strontium dinitrate (Pa-3), Ta dopant on an O site by ML-HSE06 (remark: further charges may be stable) → (0/−1) acceptor level above the valence band 4.46 eV
amorphous Sb0.22Te0.47Se0.31 by ML-r2SCAN with HSE06's shift (remark: a learned potential made the glass; this method failed a lab check) → predicted Tauc gap 0.69 eV
cobalt on c-BN(110) by ML-r2SCAN with HSE06 band edges (remark: this method failed a lab check) → E_c − E_F at the interface 3.08 eV
NiGe on AlGaSb2(001) by ML-r2SCAN → interface energy E_int 0.85 J m-2
Hf3Ga5Fe2Ge2B2 (C2/m) by ML-r2SCAN → bulk resistivity at room temperature 61 μΩ cm
CS2 (Cmce), (111) surface by ML-r2SCAN+rVV10 → specific surface energy 0.11 J m-2
interface of AlxGa1−xP (x = 0.625) with AlxGa1−xP (x = 0.5625) on a (001) AlP substrate by ML-HSE06 + SOC (remark: this method failed a lab check) → conduction-band edge of the second layer above that of the first layer 0.04 eV
copper, Ge as a dilute alloying solute by ML-r2SCAN → solution energy relative to the elemental solute 0.05 eV